* CaCu5-type ThIr$_{5}$(0001) on top of tetragonal AlInAs$_{2}$(001) [zincblende (100)]: ML-r2SCAN+rVV10 with HSE06 band edges (remark: this method failed a lab check) p-type barrier height 0.81 eV
* Sc$_{3}$IrB (Cmcm, orthorhombic): ML-DFT (r2SCAN) ε$_{2}$^inter(2 eV) 15.3
* Li$_{4}$Ca(AlO$_{3}$)$_{2}$ (Pnnm, orthorhombic): ML-DFT (r2SCAN) phonon cut-off frequency ν$_{max}$ 890 cm^-1
* Ce2Ir3Si5 (Ibam): ML-DFT (r2SCAN) cohesion energy 6.28 eV/atom
* Sm$_{4}$Mn$_{2}$Ni$_{2}$Bi$_{2}$O$_{13}$ (Cmcm, orthorhombic): ML-r2SCAN+U (remark: 4f levels left out) predicted derivative of the smallest direct gap with respect to ln V 4.91 eV
* ilmenite-type CaSnO$_{3}$(0001) on β-Zr$_{2}$N$_{2}$S(0001): ML-r2SCAN+rVV10 closest atomic contact across the interface 2.24 Å
* K2Na2ThSe4 (C2/m): ML-r2SCAN+rVV10 shifted to the HSE06 gap refractive index at 589 nm 2.26
* Tm6AtO12 (R-3), (01-12) surface: ML-DFT (r2SCAN) (remark: 4f levels left out) predicted energy gap at the surface 0.31 eV
* KBiP4O12 (P-4m2, No. 115): ML-DFT (r2SCAN) predicted minimum direct band gap with spin-orbit coupling 4.44 eV
* NbPd$_{6}$In (P4/mmm, tetragonal): ML-DFT (r2SCAN) elastic stiffness C44 97.1 GPa
* Zr$_{3}$TlC (Cmcm, orthorhombic): ML-r2SCAN+rVV10 cohesion energy 6.28 eV/atom
* Mg$_{2}$Sc$_{7}$Fe$_{2}$Co$_{4}$Rh (P$\bar{3}$m1, trigonal): ML-DFT (r2SCAN) transverse speed of sound 3.04 km/s
* LaPdAuSn (P-6m2): ML-DFT (r2SCAN) ε$_{2}$^inter(1.25 eV) 15.7
* BaP$_{2}$N$_{4}$ (Pca2$_{1}$, orthorhombic): ML-DFT (r2SCAN) total IR intensity 9352 km/mol
* LaPtPbGe$_{2}$ (I4mm, tetragonal): ML-DFT (r2SCAN) absorptive part ε$_{2}$ of the complex permittivity for 633 nm light 24.3
* Al$_{3}$Sc(111)/B-ended rhenium diboride-structured ReB$_{2}$(0001): ML-r2SCAN+rVV10 (remark: this method failed a lab check) work of adhesion W$_{ad}$ (at most 2γ_metal) 2.60 J m-2